# Predictions of a model fitted to DFT

EuMoO4F [P21/c], F vacancy, in the growth that favours it most by ML-r2SCAN with HSE06 band edges (remark: further charges may be stable) => defect formation energy at mid-gap -0.42 eV
Ba<sub>4</sub>MgSi<sub>2</sub>N<sub>6</sub> [Fddd], O atom occupying a N lattice site (O<sub>N</sub>), at the allowed chemical potentials that minimize its formation energy by ML-r2SCAN with HSE06 band edges (remark: further charges may be stable) => defect formation energy at mid-gap 0.09 eV
TiNb3O6 [R-3], N on O's site, in the growth that favours it most by ML-r2SCAN with HSE06 band edges (remark: further charges may be stable) => defect formation energy at mid-gap 0.94 eV
silver zinc indium sulfide (AgZn<sub>2</sub>InS<sub>4</sub>) [I-42m], Mg atom occupying a Zn lattice site (Mg<sub>Zn</sub>), at the allowed chemical potentials that minimize its formation energy by ML-r2SCAN with HSE06 band edges (remark: further charges may be stable) => defect formation energy at mid-gap 0.01 eV
1:2 ordered perovskite Ba<sub>3</sub>MgNb<sub>2</sub>O<sub>9</sub>, H interstitial (H<sub>i</sub>), at the allowed chemical potentials that minimize its formation energy by ML-r2SCAN with HSE06 band edges (remark: further charges may be stable) => defect formation energy at mid-gap 0.44 eV
K<sub>2</sub>Zn(H<sub>2</sub>P<sub>2</sub>O<sub>7</sub>)<sub>2</sub>·2H<sub>2</sub>O [P-1], N atom occupying an O lattice site (N<sub>O</sub>), at the allowed chemical potentials that minimize its formation energy by ML-r2SCAN with HSE06 band edges (remark: further charges may be stable) => defect formation energy at mid-gap 2.82 eV
Ca<sub>3</sub>SeS<sub>2</sub> [P-3m1], F atom occupying a Se lattice site (F<sub>Se</sub>), at the allowed chemical potentials that minimize its formation energy by ML-r2SCAN with HSE06 band edges (remark: further charges may be stable) => defect formation energy at mid-gap -0.44 eV
indium gallium oxide (In<sub>7</sub>GaO<sub>12</sub>) [C2/c], Mg atom occupying a Ga lattice site (Mg<sub>Ga</sub>), at the allowed chemical potentials that minimize its formation energy by ML-r2SCAN with HSE06 band edges (remark: further charges may be stable) => defect formation energy at mid-gap 1.51 eV
Y3BiO6 [R-3], Hf on Y's site by an ML model of the study of a defect (r2SCAN, against HSE06's band edges) (remark: further charges may be stable) => defect formation enthalpy at mid-gap E<sub>F</sub> under the growth conditions most favourable to the defect 1.28 eV
BeSiAsP [I2<sub>1</sub>2<sub>1</sub>2<sub>1</sub>], Al atom occupying a Be lattice site (Al<sub>Be</sub>), at the allowed chemical potentials that minimize its formation energy by ML-r2SCAN with HSE06 band edges (remark: further charges may be stable) => defect formation energy at mid-gap 0.31 eV
Li3Zn2SbO6 [C2/m], Sn on Sb's site, in the growth that favours it most by ML-r2SCAN with HSE06 band edges (remark: further charges may be stable) => defect formation energy at mid-gap 0.30 eV
FeSi<sub>6</sub>P<sub>4</sub> [P1], Fe antisite on the Si site (Fe<sub>Si</sub>), at the allowed chemical potentials that minimize its formation energy by ML-r2SCAN with HSE06 band edges (remark: further charges may be stable) => defect formation energy at mid-gap 2.57 eV
Cs4Li4S9 [Pnma], N on S's site, in the growth that favours it most by ML-r2SCAN with HSE06 band edges (remark: further charges may be stable) => defect formation energy at mid-gap 3.24 eV
strontium beryllium arsenide (Sr<sub>2</sub>BeAs<sub>2</sub>) [Ibam], H interstitial (H<sub>i</sub>) by an ML model of the study of a defect (r2SCAN, against HSE06's band edges) (remark: further charges may be stable) => defect formation enthalpy at mid-gap E<sub>F</sub> under the growth conditions most favourable to the defect 1.25 eV
RuPSe [P2<sub>1</sub>/c], As atom occupying a Se lattice site (As<sub>Se</sub>), at the allowed chemical potentials that minimize its formation energy by ML-r2SCAN with HSE06 band edges (remark: further charges may be stable) => defect formation energy at mid-gap 0.48 eV
Bi<sub>2</sub>TeS<sub>2</sub> [P321], F atom occupying a S lattice site (F<sub>S</sub>), at the allowed chemical potentials that minimize its formation energy by ML-r2SCAN with HSE06 band edges (remark: further charges may be stable) => defect formation energy at mid-gap 0.23 eV
cadmium zinc telluride (Cd<sub>3</sub>ZnTe<sub>4</sub>) [P-43m], H interstitial (H<sub>i</sub>), at the allowed chemical potentials that minimize its formation energy by ML-r2SCAN+rVV10 with HSE06 band edges (remark: further charges may be stable) => defect formation energy at mid-gap 1.99 eV
BaTiO3 [C2221], interstitial H, in the growth that favours it most by ML-r2SCAN with HSE06 band edges (remark: further charges may be stable) => defect formation energy at mid-gap 0.07 eV
lutetium niobium oxide (LuNbO<sub>4</sub>) [C2/c], Zr atom occupying a Lu lattice site (Zr<sub>Lu</sub>) by an ML model of the study of a defect (r2SCAN, against HSE06's band edges) (remark: further charges may be stable) => defect formation enthalpy at mid-gap E<sub>F</sub> under the growth conditions most favourable to the defect -1.22 eV
Sc3RhO6 [R-3], Ru on Rh's site by an ML model of the study of a defect (r2SCAN, against HSE06's band edges) (remark: further charges may be stable) => defect formation enthalpy at mid-gap E<sub>F</sub> under the growth conditions most favourable to the defect 0.60 eV
bismuth indium sulfide (Bi<sub>7</sub>InS<sub>12</sub>) [Pm], vacancy on the Bi sublattice (V<sub>Bi</sub>), at the allowed chemical potentials that minimize its formation energy by ML-r2SCAN+rVV10 with HSE06 band edges (remark: further charges may be stable) => defect formation energy at mid-gap 1.01 eV
GaAl4Sb5 [Imm2], Ge on Al's site, in the growth that favours it most by ML-r2SCAN+rVV10 with HSE06 band edges (remark: further charges may be stable) => defect formation energy at mid-gap 0.74 eV
Ti<sub>3</sub>GeO<sub>8</sub> [C222], As atom occupying a Ge lattice site (As<sub>Ge</sub>) by an ML model of the study of a defect (r2SCAN, against HSE06's band edges) (remark: further charges may be stable) => defect formation enthalpy at mid-gap E<sub>F</sub> under the growth conditions most favourable to the defect -0.77 eV
Sr4CaO5 [I4/m], F on O's site, in the growth that favours it most by ML-r2SCAN with HSE06 band edges (remark: further charges may be stable) => defect formation energy at mid-gap -1.18 eV
BaTeS<sub>3</sub> [Pnma], H interstitial (H<sub>i</sub>), at the allowed chemical potentials that minimize its formation energy by ML-r2SCAN+rVV10 with HSE06 band edges (remark: further charges may be stable) => defect formation energy at mid-gap 1.15 eV
Ag2Ga2Te3Se [C2], Si on Ga's site, in the growth that favours it most by ML-r2SCAN+rVV10 with HSE06 band edges (remark: further charges may be stable) => defect formation energy at mid-gap 0.72 eV
nickel tin sulfide (NiSn<sub>2</sub>S<sub>5</sub>) [Cmcm], F atom occupying a S lattice site (F<sub>S</sub>), at the allowed chemical potentials that minimize its formation energy by ML-r2SCAN with HSE06 band edges (remark: further charges may be stable) => defect formation energy at mid-gap 0.38 eV
Sr<sub>2</sub>MgGeTe [P6<sub>3</sub>/mmc], Te antisite on the Ge site (Te<sub>Ge</sub>), at the allowed chemical potentials that minimize its formation energy by ML-r2SCAN with HSE06 band edges (remark: further charges may be stable) => defect formation energy at mid-gap 0.72 eV
NaTa3O8 [Ibam], interstitial Ag by an ML model of the study of a defect (r2SCAN, against HSE06's band edges) (remark: further charges may be stable) => defect formation enthalpy at mid-gap E<sub>F</sub> under the growth conditions most favourable to the defect 2.78 eV
C<sub>15</sub>H<sub>15</sub>NO<sub>6</sub>S [P-1], S self-interstitial (S<sub>i</sub>), at the allowed chemical potentials that minimize its formation energy by ML-r2SCAN with HSE06 band edges (remark: further charges may be stable) => defect formation energy at mid-gap 1.25 eV
Sc<sub>12</sub>GeO<sub>20</sub> [I23], C atom occupying an O lattice site (C<sub>O</sub>), at the allowed chemical potentials that minimize its formation energy by ML-r2SCAN with HSE06 band edges (remark: further charges may be stable) => defect formation energy at mid-gap 4.41 eV
yttrium niobium oxide (YNbO<sub>4</sub>) [C2/c], Cl atom occupying an O lattice site (Cl<sub>O</sub>), at the allowed chemical potentials that minimize its formation energy by ML-r2SCAN with HSE06 band edges (remark: further charges may be stable) => defect formation energy at mid-gap 1.27 eV